Estimates, from a fitted model

Columns: ML-estimated atomic volume [Å³]; ML-estimated thermal conductivity [W/mK]; ML-estimated hardness [gigapascals]; ML-estimated melting point [kelvin]
Cs4 F1 H3 O12 Te3, 17.70, 1.0, 1.86, 879
H7 K4 O18 Ru2 V4, 12.62, 1.6, 3.41, 949
Cl2 Co1 F18 N6 S6, 16.10, 1.2, 1.19, 300
LaCrI4, 37.3, 0.73, 1.13, 961
Na1 S5 Sn1 V1, 22.4, 1.2, 1.71, 929
Ag3 Ge5 Lu3 Mg8 Si2, 19.84, 18, 4.78, 1366
K2 O14 P4 Sr3, 14.91, 1.5, 3.41, 1454
In1 Ni2 Pr1, 18.96, 18, 4.18, 1358
In1 Zn1 Zr1, 19.59, 17, 4.07, 1554
niobium triiodide, 32.9, 1.2, 1.53, 950
silver hexafluorophosphate, 13.82, 0.8, 1.27, 418
NaSb₀.₈Cs₀.₂MoO₅, 15.65, 1.4, 3.00, 947
Cs3 F6 Nd1, 24.2, 0.9, 1.25, 1178
B1 Te2, 26.6, 4.5, 2.25, 888
As4 H4 Ni2 S15 Zn1, 20.0, 1.6, 1.78, 706
Al1 Ge2 La1, 22.5, 16, 3.35, 1338
F4 Ga1 H4 N1 (No. 135), 8.65, 2.8, 1.94, 618
Nd1 Ni2 Sb2, 19.21, 17, 3.51, 1633
Sm₁.₄Sc₀.₆SO₂, 16.43, 6.1, 6.3, 2294
Mo2 O14 Te1 Tl2 V2, 15.03, 1.1, 3.01, 948
RbTi2I2O (Cmcm), 26.7, 1.1, 2.56, 1189
Rb2Hf3AlN5O21, 14.13, 1.5, 2.30, 1054
EuAl2Gd2SiO9, 12.25, 3.0, 10.1, 2027
NiH₅C₃O₂, 9.54, 2.4, 2.04, 443
BiF₀.₅Cl₀.₅ (No. 12), 25.1, 5.7, 0.83, 642
C2 Nd1 Sn2, 18.93, 17, 3.95, 1529
Mg1 Pd1 Sn1, 19.83, 51, 3.86, 1218
Ni6 Si6 Zn1, 12.03, 33, 8.4, 1307
O2 P1 Rb1, 18.64, 1.7, 1.86, 838
I1 Ni2 Si2, 17.82, 20, 4.53, 1121
CaBeVO4F, 11.72, 3.0, 5.6, 1477
K2SrTa6Br18, 29.0, 0.8, 1.49, 896